These calculated values have been blurred a little, so none is exact

crystal; space group; system; functional; remark; binding energy (positive if they attract) (C_O(+4) + C_O(+4) → C_O–C_O(+8)) [eV]
HfO2; Pca21; 1NN complex of C occupying one O site with a single C atom replacing O; approximate HSE06; "the host may rearrange around C_O–C_O(+8); C_O–C_O(+8) may not be converged; the host may rearrange around C_O(+4); a level of C_O–C_O may be missing"; -1.08